# Neural-network predictions for possibly hypothetical materials (not simulated directly)

Q: What does ML-r2SCAN+rVV10 give for Tl₄PbSi₂Se₆ (C2, No. 5)?
A: The mean electron mass is 0.42 m_e.

Task: estimate the ML-HSE06 result for C substituting for Se in Ga₂SiSe (I4̄2d, No. 122) (remark: further charges may be stable).
Answer: transition level above valence band (0/-1) 0.08 eV

Q: What does ML-r2SCAN+rVV10 give for H₄C₅SBr₅N₃ (C2/m, No. 12)?
A: The energy of formation is 0.05 eV/atom.

Q: What does ML-r2SCAN+rVV10 with HSE06 band edges give for the hexagonal SrP (101̄0)/hexagonal CdSe (0001)B heterojunction, fit 2?
A: The valence offset (film less substrate) is 1.20 eV.